A fitted model's guesses for possibly hypothetical materials (not calculations).

When Au2OF3 [Cmcm] is calculated with ML-r²SCAN+U, the hole mass is 1.8 m_e. We ran ML-HSE on LaMgCoGe2 [I-4m2] and found that its estimated band gap is 0.0 eV. When CoMn(AsO4)2 [P21/m] (at 300 K) is calculated with ML-r²SCAN+U, the isotopically pure lattice thermal conductivity is 6 W/(m K). When a-Ag-Sb (49 at.% Sb, balance Ag) is calculated with ML-r²SCAN+rVV10 (remark: a learned potential made the glass), the Young's modulus is 43 GPa. When the C–V antisite pair in vanadium carbide V6C5 [#12] (charge: 0) is calculated with ML-r²SCAN, the energy to exchange two nearby atoms is 10.8 eV. When the Co–Bi antisite pair in bismuth cobalt oxide Bi2Co3O9 [#197] (charge: 0) is calculated with ML-r²SCAN, the energy to exchange two nearby atoms is 2.7 eV. When interstitial Gd in Gd4Mo4O11 [Imm2] is calculated with ML-HSE (remark: further charges may be stable), the transition level above valence band (+1/0) is 1.4 eV. We ran ML-r²SCAN on the (0001) facet of K8Si12Sn4Te9O27 [#146] and found that its ionization energy is 4.6 eV. When intermetallic TaGaAl2 [#139] is calculated with ML-r²SCAN, quasi-harmonic to first order, the mean linear thermal expansion at 300 K by r2SCAN is 9 10⁻⁶/K. We ran ML-r²SCAN+rVV10 on CdAlTlTeS3 [#1] and found that its estimated band gap is 1.3 eV. We ran ML-r²SCAN with HSE06 band edges on a magnesium substitutional on yttrium (Mg(Y)) in Y2(CN2)3 (yttrium carbodiimide) [#167] (remark: further charges may be stable) and found that its transition level above valence band (0/-1) is 1.2 eV. When the GaAs(110)–Ni2In3 interface is calculated with ML-r²SCAN, the interface energy is 0.9 J/m².